Approximate values: calculated results with some random noise added.

Result for cubic BeS(110) on a trigonal SnSe₂(0001) substrate, approximate r2SCAN+rVV10 with HSE06 band edges level, valence offset (film less substrate): -0.41 eV.
[approximate r2SCAN+rVV10 with HSE06 band edges] The valence offset (film less substrate) for I41/amd LuVO4(100) on P21/m V2O5(001) is 1.35 eV.
Turning to fluorite CaF₂(111) on an orthorhombic InVO₄(010) substrate, the approximate r2SCAN+rVV10 with HSE06 band edges valence offset (film less substrate) amounts to about -1.3 eV.
If you need the valence offset (film less substrate) for wurtz-stannite Cu₂CdSiS₄(010) on a monoclinic As₂Te₃(001) substrate, approximate r2SCAN+rVV10 with HSE06 band edges gives about -1.15 eV.
Modelling orthorhombic GeS(100) on an orthorhombic LiC(011) substrate with approximate r2SCAN+rVV10 with HSE06 band edges, one finds that the valence offset (film less substrate) is about 2.00 eV.
The approximate r2SCAN+rVV10 with HSE06 band edges result for the valence offset (film less substrate) of R-3m RbLaO2(10-14) on Pbca PdS2(001) is about -0.60 eV.
Q: What is the approximate r2SCAN+rVV10 with HSE06 band edges valence offset (film less substrate) for monoclinic Cu₂GeS₃(010) on a rock-salt MgO(100) substrate? A: about 2.05 eV.
